{"compound": "Cu(110)/GeS monolayer contact", "method": "ML-r2SCAN+rVV10", "unrelaxed work of adhesion [J m⁻²]": 1.72}
{"compound": "face-centered cubic Au(100) on a trigonal CaO2H2(0001) substrate", "method": "ML-r2SCAN+rVV10 with HSE06 band edges", "remark": "this method failed a lab check", "n-type Schottky barrier [eV]": 4.58}
{"compound": "interface of AlAs0.8125P0.1875 with Al0.75Ga0.25As0.375P0.625, strained to GaAs0.8125Sb0.1875 (001)", "method": "ML-HSE06+SOC", "remark": "this method failed a lab check", "conduction band offset of Al0.75Ga0.25As0.375P0.625 with respect to AlAs0.8125P0.1875 [eV]": -0.08}
{"compound": "Gd3Bi5", "space_group": "No. 11", "method": "ML-r2SCAN+rVV10", "enthalpy of formation [eV atom⁻¹]": -0.77}
{"compound": "NbNi2BMo8O27", "space_group": "No. 62", "system": "at 300 K", "method": "ML-r2SCAN", "lattice thermal conductivity without isotope scattering [W/(m·K)]": 3.8}
{"compound": "NaSrAl3P4", "space_group": "No. 51", "method": "ML-r2SCAN", "bulk modulus B [GPa]": 58}
{"compound": "CsCo2As2", "space_group": "I4/mmm", "system": "Cs and As on each other's sites, charge: 0", "method": "ML-r2SCAN", "energy required to interchange two atoms on nearby lattice sites [eV]": 5.17}
{"compound": "AuGa2O2(PO4)", "space_group": "No. 5", "system": "(201) face", "method": "ML-r2SCAN", "ionization potential (IP) [eV]": 6.49}
{"compound": "FeSc3O6", "space_group": "R-3", "system": "(10-11) surface, from the bulk band edges", "method": "ML-r2SCAN+U", "ionization potential (IP) [eV]": 6.22}
{"compound": "NaHf2(AsO4)3", "space_group": "No. 167", "system": "nitrogen substitutional on oxygen", "method": "ML-r2SCAN with HSE06 band edges", "remark": "further charges may be stable", "(0/1-) thermodynamic transition level above the valence band edge [eV]": 2.73}
{"compound": "CuAu-I-type MnPt(110) on a cubic GaAs(110) substrate", "method": "ML-r2SCAN+rVV10 with HSE06 band edges", "remark": "this method failed a lab check", "n-type Schottky barrier [eV]": 0.62}
{"compound": "amorphous Si82Mg18 oxynitride with 32% N", "method": "ML-r2SCAN", "remark": "a learned potential made the glass", "estimated E_g (with band tails) [eV]": 3.56}
{"compound": "bilayer SnSb2Te2S2", "method": "ML-r2SCAN+rVV10", "remark": "this method failed a lab check", "work of adhesion [J m⁻²]": 0.311}
{"compound": "MoSn62Sb", "space_group": "C2", "method": "ML-HSE06", "estimated band gap [eV]": 0.06}
{"compound": "ZnAg2O2", "space_group": "Pnma", "method": "ML-r2SCAN", "electron band mass [m0]": 0.46}
{"compound": "GaV2O4", "space_group": "No. 15", "method": "ML-r2SCAN+U", "remark": "without LO-TO splitting", "highest-frequency Γ mode without LO–TO splitting [cm⁻¹]": 655}
{"compound": "a-HfO2/MnTa interface", "method": "ML-r2SCAN", "remark": "a learned potential made the glass; this method failed a lab check", "effective work function [eV]": 3.82}
{"compound": "Ta0.92Mg0.08O1.37N0.67 glass", "method": "ML-r2SCAN with HSE06's shift", "remark": "a learned potential made the glass; this method failed a lab check", "estimated Tauc bandgap E_g [eV]": 3.44}
{"compound": "V3W3B4", "space_group": "No. 38", "method": "ML-r2SCAN", "resistivity ρ at 300 K [μΩ-cm]": 15.5}
{"compound": "amorphous B52K27Si14Al7 oxide", "method": "ML-r2SCAN+rVV10", "remark": "a learned potential made the glass", "tensile modulus [GPa]": 29.7}
{"compound": "P63/mmc Ru(0001) on R-3m Al4C3(0001)", "method": "ML-r2SCAN+rVV10 with HSE06 band edges", "remark": "this method failed a lab check", "n-type Schottky barrier [eV]": 0.67}
{"compound": "strontium hexagallate (SrGa12O19)", "space_group": "No. 194", "method": "ML-HSE06", "estimated band gap [eV]": 4.11}
{"compound": "Pb(111) on GeO2(100) (rutile structure)", "method": "ML-r2SCAN+rVV10 with HSE06 band edges", "n-type Schottky barrier [eV]": -0.32}
{"compound": "BiNi2VO6", "space_group": "No. 62", "method": "ML-r2SCAN", "r2SCAN high-frequency relative permittivity": 5.71}